# Values estimated by a neural network for materials that may not exist (not calculations)

ML-r2SCAN run on Ca3Al2Ge4 in C2/m finished: plasma frequency = 1.5 eV
ML-r2SCAN run on Co2TiPt in Pnma, (021) surface finished: WF = 4.4 eV
ML-r2SCAN run on VTi2Ge in No. 123 finished: modulus of rigidity = 69 GPa
ML-r2SCAN run on Os in No. 223, dilute Mn dopant finished: enthalpy of solution from the pure element = 0.1 eV
ML-r2SCAN with HSE06 band edges run on Ga2S3 in No. 141, manganese substituting for gallium (Mn_Ga), in the growth that favours it most (remark: further charges may be stable) finished: energy of defect formation with the Fermi level at the gap centre = 0.2 eV
ML-r2SCAN+rVV10 run on Pb(001)/C-terminated Ti3AlC(001) (antiperovskite structure) interface (remark: this method failed a lab check) finished: work of separation = 1.4 J m⁻²
ML-r2SCAN+rVV10 with HSE06 band edges run on trigonal GeO2(10-11)/tetragonal HfSiO4(110) heterojunction finished: valence band offset E_v(film) − E_v(substrate) = 0.1 eV
ML-r2SCAN+rVV10 run on Sn3LaTe6 in P21/m, neutral La vacancy, La-rich finished: E_form = 5.4 eV